| Formula | Method | Remark | Formation energy [eV/atom] |
|---|---|---|---|
| amorphous Si13Ge11Se76 | ML-r²SCAN+D3 | a learned potential made the glass | -0.20 |